# Output of a DFT surrogate for known or invented materials

At the ML-r2SCAN+rVV10 level, bilayer PdAsS (remark: this method failed a lab check) shows a work of separation of 0.458 J/m².